Properties predicted by machine learning (not calculations):

CsKTe2PbSe3 [I-4]
functional: ML-r2SCAN and r2SCAN+rVV10
electronic dielectric constant: 7.97

orthorhombic Sr6Ca7Si2O20 [Imm2]
functional: ML-r²SCAN
electronic dielectric constant: 3.18

monoclinic TlPuV2O8 [C2/m]
functional: ML-HSE06, on the structure from r2SCANh
high-frequency dielectric constant (HSE06): 3.93

monoclinic Rb2K2Cu2TaVTe8 [P2_1]
functional: ML-r²SCAN
r2SCAN electronic dielectric constant: 6.22

trigonal BiF3
functional: ML-r²SCAN
electronic dielectric constant: 3.55

monoclinic ordered Si0.9Sn0.1Se2 [C2/m]
functional: ML-HSE
electronic dielectric constant: 5.10

monoclinic NaAlGa4Ge2O12 [C2/c]
functional: ML-HSE
electronic dielectric constant: 3.13

double perovskite Pb2MnWO6 [Pnma]
functional: ML-HSE
electronic dielectric constant: 5.43